Neural-network predictions for possibly hypothetical materials (not first-principles results).

We ran ML-DFT (r2SCAN) on La₂NiFe₃As₄ (P4̄m2, tetragonal) and found that its product of electrical resistivity ρ and carrier mean free path λ is 30.1 ×10⁻¹⁶ Ω m².
When Ba2GeS4 (Cmmm) is calculated with ML-hybrid DFT (HSE06), the estimated band-gap energy (incl. SOC) is 2.62 eV.
We ran ML-r²SCAN+U on Mg₂NiMoO₆ (R3, rhombohedral) and found that its maximum phonon frequency is 813 cm^-1.
We ran ML-DFT (r2SCAN) on Zr₅Ir₆In (Immm, orthorhombic) and found that its imaginary part of the interband dielectric function at 0.75 eV is 39.7.
When BaBe₂As₂ (I4/mmm, tetragonal) (300 K) is calculated with ML-DFT (r2SCAN), the median heat-carrier speed is 2.25 km/s.
When BaAs2O6 (C2/m) is calculated with ML-r²SCAN shifted to the HSE06 gap, the ideal solar conversion efficiency of a 0.5 micron thick PV cell without phonon-assisted absorption is 0.0 %.
We ran ML-r²SCAN+rVV10 and r²SCAN on ZnSrS₂ (R3m, rhombohedral) and found that its unsigned hydrostatic piezo coefficient dh is 1.45 pC/N.
When BaCaCr2O8 (P21/m) is calculated with ML-r²SCAN+U, the ΔE to next CB (same spin) is 0.02 eV.
When IrNb₂ (Pnma, orthorhombic) is calculated with ML-r²SCAN+rVV10, the longitudinal elastic wave velocity (vl) is 5.45 km/s.
We ran ML-r²SCAN+U with independent particles and r²SCAN+U's gap on YBiO3 (Pnma) and found that its νd is 18.5.
We ran ML-DFT (r2SCAN) on ordered Mg₀.₈Zn₀.₂Au (P4/mmm, tetragonal) and found that its imaginary part of the interband dielectric function at 1.25 eV is 26.5.
We ran ML-DFT (r2SCAN) on Mg₄Ti (I4/m, tetragonal) and found that its imaginary part of the interband dielectric function at 0.75 eV is 59.